Machine-learning estimates, not calculations

Within ML-estimated r2SCAN+rVV10, a film of tetragonal Nb5Se4(100) on trigonal Sm2O2S(0001) (remark: this method failed a lab check: work of separation) is found to have a separation work of 0.63 J/m^2. Within ML-estimated r2SCAN+rVV10, Co(0001) on top of NaTaO3(010) (orthorhombic perovskite type) (remark: this method failed a lab check: a work of adhesion's change between two substrates) is found to have an ideal work of separation (W_sep) of 0.55 J/m^2. I41/amd TiO2(112) on R-3c NdAlO3(01-12) was studied in ML-estimated r2SCAN+rVV10, where its separation work equals 1.93 J/m^2. Within ML-estimated r2SCAN+rVV10, a film of orthorhombic Co2Si(001) on SiO2(101) [I-42d] (remark: this method failed a lab check: work of separation) is found to have a separation work of 2 J/m^2. a film of cubic ScB12(111) on trigonal IrGe4(0001) was studied in ML-estimated r2SCAN+rVV10, where its separation work equals 3.04 J/m^2. Within ML-estimated r2SCAN+rVV10, a film of cubic Cu(111) on tetragonal Cs2HgO2(001) (remark: this method failed a lab check: work of separation) is found to have a separation work of 0.41 J/m^2. Within ML-estimated r2SCAN+rVV10, Fm-3m CaO(100) on R-3m KLaTe2(0001) is found to have a separation work of 0.24 J/m^2. Within ML-estimated r2SCAN+rVV10, a film of cubic InAs(110) on cubic RbGeI3(110) is found to have a separation work of 0.25 J/m^2. Im-3m Fe(110) on Fm-3m BaS(100) was studied in ML-estimated r2SCAN+rVV10 (remark: this method failed a lab check: work of separation), where its separation work equals 0.95 J/m^2. Within ML-estimated r2SCAN+rVV10, a film of orthorhombic LaInO3(110) on orthorhombic MgGeN2(010) is found to have a separation work of 2.11 J/m^2. Within ML-estimated r2SCAN+rVV10, a film of cubic YNi2(100) on orthorhombic CaTi2O4(001) is found to have a separation work of 2.09 J/m^2. a film of tetragonal RuO2(110) on orthorhombic Rh2S3(100) was studied in ML-estimated r2SCAN+rVV10 (remark: this method failed a lab check: work of separation), where its separation work equals 1.46 J/m^2.